formula	space group	functional	predicted band-gap energy [eV]
LiGaAlSbO$_{6}$	Pna2$_{1}$	ML-r2SCAN+rVV10	3.46